Learned estimates of DFT results for materials that may not exist.

- hexagonal Ca2Ni3Tb (10-10) surface in P6/mmm, No. 191: ML-DFT (r2SCAN) OOH adsorption energy (r2SCAN) 1.26 eV
- Mo impurity in Ru at T = 650 K: ML-DFT (r2SCAN) segregation free energy at grain boundaries (ΔF$_{seg}$) -0.15 eV